Estimated by a model fitted to DFT

According to ML-estimated r²SCAN+rVV10, tetragonal W2B(001)/cubic YZn(100) has an ideal work of separation (W_sep) of 4.1 J/m^2.
At the ML-estimated r²SCAN+rVV10 level, cubic YPt3(111)/cubic TbHg(110) shows an ideal work of separation (W_sep) of 3 J/m^2.
According to ML-estimated r²SCAN+rVV10, a film of Cu3Au(111) on B-type pentoxide-structured Ta2O5(111) (remark: this method failed a lab check: a work of adhesion's change between two substrates) has a separation work of 0.9 J/m^2.
According to ML-estimated r²SCAN+rVV10, P42/n Zr3Ge(100) on P63/mmc Hf(10-11) has an ideal work of separation (W_sep) of 3.4 J/m^2.
According to ML-estimated r²SCAN+rVV10, cubic ThRh3(110)/orthorhombic SrZrO3(001) (remark: this method failed a lab check: work of separation) has an ideal work of separation (W_sep) of 2.3 J/m^2.
At the ML-estimated r²SCAN+rVV10 level, P6/mmm LaGa2(10-12) on I41/amd TaBO4(110) (remark: this method failed a lab check: work of separation) shows an ideal work of separation (W_sep) of 1.6 J/m^2.
According to ML-estimated r²SCAN+rVV10, Zr(0001) on Ta-ended Ta2N(0001) (ε-Fe2N structure) (remark: this method has passed no lab check, and failed one on pairs that react) has a separation work of 4.5 J/m^2.
According to ML-estimated r²SCAN+rVV10, hexagonal HfB2(0001)/cubic NaF(100) (remark: this method failed a lab check: work of separation) has an ideal work of separation (W_sep) of 0.7 J/m^2.
At the ML-estimated r²SCAN+rVV10 level, orthorhombic BaAg2(112)/orthorhombic PtSi(100) shows an ideal work of separation (W_sep) of 2.1 J/m^2.
According to ML-estimated r²SCAN+rVV10, rhombohedral PtCoO2(0001)/tetragonal Gd2BiO2(101) has an ideal work of separation (W_sep) of 3.8 J/m^2.
At the ML-estimated r²SCAN+rVV10 level, Pnma FeB(001) on R32 Ni3Se2(01-12) shows an ideal work of separation (W_sep) of 1.9 J/m^2.
At the ML-estimated r²SCAN+rVV10 level, cubic Cu(100)/cubic Cu3VSe4(100) (remark: this method failed a lab check: work of separation) shows an ideal work of separation (W_sep) of 1.1 J/m^2.
At the ML-estimated r²SCAN+rVV10 level, cubic ZrRh3(110)/tetragonal Si3Ge(110) [diamond structure (100)] (remark: this method failed a lab check: work of separation) shows an ideal work of separation (W_sep) of 4.4 J/m^2.
At the ML-estimated r²SCAN+rVV10 level, cubic Li(111)/hexagonal GaS(0001) (remark: this method failed a lab check: work of separation) shows an ideal work of separation (W_sep) of 0.7 J/m^2.
At the ML-estimated r²SCAN+rVV10 level, cubic ThTe(110)/cubic CsPbF3(110) (remark: this method failed a lab check: work of separation) shows an ideal work of separation (W_sep) of 1.2 J/m^2.
At the ML-estimated r²SCAN+rVV10 level, a film of Rh(111) on Al-ended 211 MAX-structured Nb2AlC(0001) (remark: this method has passed no lab check, and failed one on pairs that react) shows a separation work of 5.2 J/m^2.
According to ML-estimated r²SCAN+rVV10, hexagonal Co(10-10)/hexagonal Zr3Al3C5(0001) has an ideal work of separation (W_sep) of 3.3 J/m^2.
At the ML-estimated r²SCAN+rVV10 level, R-3c LaCuO3(11-20) on R3m GeTe(11-20) (remark: this method failed a lab check: work of separation) shows an ideal work of separation (W_sep) of 1.3 J/m^2.
At the ML-estimated r²SCAN+rVV10 level, cubic Co(111)/orthorhombic WP2(010) shows an ideal work of separation (W_sep) of 2.8 J/m^2.
According to ML-estimated r²SCAN+rVV10, hexagonal Ti5Si3(0001)/cubic Ir(111) has an ideal work of separation (W_sep) of 5.2 J/m^2.
At the ML-estimated r²SCAN+rVV10 level, tetragonal Cr5B3(112)/hexagonal Pr(0001) shows an ideal work of separation (W_sep) of 3.5 J/m^2.
At the ML-estimated r²SCAN+rVV10 level, a film of Cd(0001) on FeB-structured HfSi(111) (remark: this method has passed no lab check, and failed one on pairs that react) shows a separation work of 1.6 J/m^2.
According to ML-estimated r²SCAN+rVV10, tetragonal ZrSiO4(100)/cubic TaRuSb(110) has an ideal work of separation (W_sep) of 1.9 J/m^2.
At the ML-estimated r²SCAN+rVV10 level, hexagonal MnSb(10-10)/hexagonal Cr2AlC(0001) shows an ideal work of separation (W_sep) of 3.1 J/m^2.